Estimates, from a fitted model

# ML-estimated bulk modulus K [GPa]; ML-estimated melting temperature [kelvin]; ML-estimated thermal conductivity k [W m⁻¹ K⁻¹]; ML-estimated characteristic Debye temperature [K]
Sr3.2La0.8Sb3 (strontium lanthanum antimonide) 40 1800 1.0 210
CeO6 (cerium oxide) 27 670 2.5 260
As0.75Ca5FO12P2.25 90 1900 1.9 520
Nd3ZnN (neodymium zinc nitride) 70 1400 6.0 250
RbLaSe4 (rubidium lanthanum selenide) 32 1200 0.9 190
Nb0.832B1.6Fe0.4 270 2500 32 750
Eu0.3Lu0.7As (europium lutetium arsenide) 74 2300 3.1 250
Fe2S3O8 40 840 2.6 360
Mg0.96Cu0.03Pb0.0007Ca0.0093CO3 110 1300 7.3 680
Cs4HgSe4HF0.4O0.1 16 760 0.33 120
Nb0.56Ti0.44Se2 49 1500 2.5 230
intermetallic Ti0.31V0.69 (Im-3m) 140 1800 16 310
Zr0.9Tb0.1O1.971 (zirconium terbium oxide) (P4_2/nmc) 180 2400 3.2 510
Sm4Ni13C4 (samarium nickel carbide) 150 1500 13 310
Yb8Zn3CdS16 (ytterbium zinc cadmium sulfide) 72 1700 2.2 260
Sb2SeF14 14 390 1.0 190